formula & space group & system & functional & work function [eV] \\
\hline
ordered Hf$_{0.5}$Zr$_{1.5}$Au & P4mm, No. 99 & (113) facet & ML-DFT (r2SCAN) & 3.85 \\